Sr3Ge9SbN13 in Cmme, Sr vacancy, in the growth that favours it most; ML-r2SCAN+rVV10 with HSE06 band edges (remark: further charges may be stable); defect formation enthalpy with the Fermi energy at midgap: 2.4 eV
MgAlO(AsO4) in C2/c; ML-HSE06; predicted band gap: 4.9 eV
SiO2/HfO2 (amorphous, oxide dipole layer with Dy/In = 50/50); ML-r2SCAN (remark: a learned potential made the glass; this method failed a lab check; the HfO2 is largely crystalline); threshold voltage shift ΔV_th: -0.25 V
Sn in Fd-3m, dilute Mn solute; ML-r2SCAN; solution energy relative to the elemental solute: 1.2 eV
K2NiF4-type Sr2CoO4; ML-r2SCAN+U (remark: without LO-TO splitting); highest phonon wavenumber at q = 0 (without LO–TO splitting): 533 1/cm
ZnS/Al0.3125Ga0.6875P heterojunction, pseudomorphic on AlP(001); ML-HSE06 + spin-orbit coupling (remark: this method failed a lab check); conduction band lineup (Al0.3125Ga0.6875P measured from ZnS): -0.1 eV
Eu2MoO6(110) in P42/mnm; ML-r2SCAN; surface energy γ: 0.7 J/m²
ordered Ba0.5Sr1.5SnS4 in P21; ML-HSE06; high-frequency dielectric constant ε_∞: 4.7